Surrogate-model predictions for materials that may not exist (not first-principles results):

Pd2Ga/diamond (100) stack
functional: ML-r2SCAN with HSE06 band edges
remark: this method failed a lab check
p-SBH: 0.87 eV

ScIr/β-Ga2O3 (100) stack
functional: ML-r2SCAN with HSE06 band edges
remark: this method failed a lab check
p-SBH: 4.11 eV

TiNi on CdZnTe2(110)
functional: ML-r2SCAN with HSE06 band edges
remark: this method failed a lab check
p-SBH: 1.11 eV

YTe/SiGe (100) stack
functional: ML-r2SCAN with HSE06 band edges
remark: this method failed a lab check
p-SBH: 0.47 eV